formula	symmetry	case	method	remark	result
Na3Ca2AsO6 (001)	Fddd	from the bulk band edges	ML-HSE06	-	ionisation energy 4.9 eV
non-crystalline strontium-arsenic-selenium-sulfur (6 at.% Sr, 3 at.% As, 55 at.% Se and 36 at.% S)	-	-	ML-r2SCAN+rVV10	a learned potential made the glass	per-atom formation energy 0.0 eV per atom
non-crystalline germanium-tellurium-selenium (48 at.% Ge, 32 at.% Te and 20 at.% Se)	-	-	ML-r2SCAN+rVV10	a learned potential made the glass	Young's modulus (Y) 28 GPa
CoSi3P3	Cm	-	ML-r2SCAN	-	modulus of rigidity 102 GPa
Ga3Te2Se (001)	C2/m	-	ML-r2SCAN+rVV10	-	ionisation energy 5.3 eV
non-crystalline Al15.2Ta13.1Si5.4O66.3	-	-	ML-HSE06	a learned potential made the glass	predicted band gap including tail states 4.9 eV
Ce4YRh	F-43m	(311) surface	ML-r2SCAN	-	surface energy 1.0 J/m^2
ZnAl10O16	Cm	-	ML-PBEsol+U	-	high-frequency dielectric constant ε_∞ 3.2